- Ca2O9PdPt2Ra (P-1): ML-DFT-HSE06 estimated band gap 2.32 eV
- C17H14FeO3 (P-1): ML-DFT-HSE06 estimated band gap 3.94 eV
- FeWO4F (C2/c): ML-DFT-HSE06 estimated band gap 3.97 eV
- As3LaO9Sc2 (P2/c): ML-DFT-HSE06 estimated band gap 4.59 eV
- AsLa18Se15Th2 (Pca2_1): ML-DFT-HSE06 estimated band gap 0.00 eV
- strontium nickel niobium oxide (Sr2NiNb2O8) (C2/c): ML-DFT-HSE06 estimated band gap 4.59 eV
- rubidium lithium thorium sulfide (Rb3LiTh2S6) (C2/m): ML-HSE06 with spin-orbit coupling estimated band gap 3.63 eV
- Ca3Cu8Br2O7 (I4/mmm): ML-DFT-HSE06 estimated band gap 1.23 eV
- In3AsSe3 (Pmn21): ML-DFT-HSE06 estimated band gap 0.99 eV
- C14H13N3O7 (P-1): ML-DFT-HSE06 estimated band gap 3.08 eV
- B4Ga18GdLaN24 (P1): ML-DFT-HSE06 estimated band gap 3.18 eV
- Te5Mo4W6S15 (P21): ML-DFT-HSE06 estimated band gap 1.17 eV
- BiMoCoAs2 (Fmmm): ML-DFT-HSE06 estimated band gap 0.00 eV
- ScHI2 (P63/mmc): ML-DFT-HSE06 estimated band gap 2.66 eV
- Cl2I (P1): ML-DFT-HSE06 estimated band gap 2.59 eV
- H2Nd2STe (P-3m1): ML-DFT-HSE06 (remark: 4f levels left out) estimated band gap 2.08 eV